Estimates from a network trained on simulations for known or invented materials

We ran ML-HSE06 on FrRaHgSb(311) in F-43m (from the bulk band edges) and found that its ionization energy is 2.9 eV.

When Co2GeS4(010) in P21 (from the bulk band edges) is calculated with ML-HSE06, the ionization energy is 6.6 eV.

We ran ML-r2SCAN+U on La2CuAlO6(01-12) in R-3 (from the bulk band edges) and found that its ionization energy is 5.2 eV.

We ran ML-HSE06 on Ca2Mn3O8(110) in C2/m (from the bulk band edges) and found that its ionization energy is 6.8 eV.

When Pb2(HF2)(NbF6)F2(10-1) in P-1 (from the bulk band edges) is calculated with ML-r2SCAN+rVV10, the ionization energy is 8.4 eV.

We ran ML-HSE06 on BaAl2Te4(100) in I422 (from the bulk band edges) and found that its ionization energy is 5.9 eV.

We ran ML-HSE06 on the (10-14) face of nickel stannate (NiSnO3) in R-3 (from the bulk band edges) and found that its ionization energy is 8.1 eV.

We ran ML-r2SCAN on YbBi2O4I(110) in P4/mmm (from the bulk band edges) and found that its ionization energy is 5.8 eV.

When Na2LiGaF6(10-1) in P21/c (from the bulk band edges) is calculated with ML-HSE06, the ionization energy is 10.7 eV.

We ran ML-HSE06 on Mg3H2O2(0001) in R-3m (from the bulk band edges) and found that its ionization energy is 7.1 eV.

We ran ML-r2SCAN on the (10-11) surface of Lu2ZnSe4 in P63mc (from the bulk band edges) and found that its ionization energy is 5.4 eV.

When Mg4Al2Te7(100) in P21 (from the bulk band edges) is calculated with ML-r2SCAN+rVV10, the ionization energy is 6.2 eV.

We ran ML-r2SCAN on BaSr2CdSi2O8(0001) in P-3m1 (from the bulk band edges) and found that its ionization energy is 5.3 eV.

We ran ML-HSE06 on spinel Li2MgTi3O8(100) (from the bulk band edges) and found that its ionization energy is 7.7 eV.

We ran ML-HSE06 on CsCa10GaAs12P8(131) in Cmcm (from the bulk band edges) and found that its ionization energy is 4.2 eV.

When SrAcMgAsO6(111) in P4/nmm (from the bulk band edges) is calculated with ML-HSE06, the ionization energy is 6.0 eV.

When the (001) face of potassium hypophosphite (KH2PO2) in C2/c (from the bulk band edges) is calculated with ML-HSE06, the ionization energy is 6.9 eV.

We ran ML-HSE06 on the (110) surface of BaAg2SiSe3S in Cm (from the bulk band edges) and found that its ionization energy is 4.1 eV.

We ran ML-r2SCAN+rVV10 on GaPSe4(101) in P21/c (from the bulk band edges) and found that its ionization energy is 5.9 eV.

We ran ML-r2SCAN+rVV10 on Te6Mo9P40Se12S6(100) in P21 (from the bulk band edges) and found that its ionization energy is 5.2 eV.

When Ag2CdSiTe2Se2(100) in C2 (from the bulk band edges) is calculated with ML-r2SCAN+rVV10, the ionization energy is 5.0 eV.

When CaBi2O4(101) in I41/a (from the bulk band edges) is calculated with ML-r2SCAN, the ionization energy is 4.9 eV.

When the (01-12) surface of LiPaCS in R-3m (from the bulk band edges) is calculated with ML-HSE06, the ionization energy is 4.2 eV.

When the (110) surface of K2ZnO2 in I4/mmm (from the bulk band edges) is calculated with ML-HSE06, the ionization energy is 4.9 eV.

When the (10-10) surface of ZnSnF6 in P-31c (from the bulk band edges) is calculated with ML-HSE06, the ionization energy is 12.0 eV.

We ran ML-HSE06 on CaZnPF(100) in P4/nmm (from the bulk band edges) and found that its ionization energy is 4.2 eV.

We ran ML-r2SCAN on Zr3(AsO4)4(O2)2(1-11) in P-1 (from the bulk band edges) and found that its ionization energy is 7.6 eV.

We ran ML-HSE06 on Na2Mg2SO6(001) in C2/m (from the bulk band edges) and found that its ionization energy is 3.7 eV.

We ran ML-HSE06 on LiBa5GaN3F5(010) in Pnma (from the bulk band edges) and found that its ionization energy is 2.4 eV.

When the (111) face of strontium fluoroberyllate (SrBeF4) in Cmcm (from the bulk band edges) is calculated with ML-HSE06, the ionization energy is 10.2 eV.

We ran ML-r2SCAN+rVV10 on CsSmBeTe3(010) in Cmcm (from the bulk band edges) (remark: 4f levels left out) and found that its ionization energy is 2.8 eV.

We ran ML-r2SCAN on the (11-1) face of lithium erbium tetraphosphate (LiErP4O12) in C2/c (from the bulk band edges) (remark: 4f levels left out) and found that its ionization energy is 9.2 eV.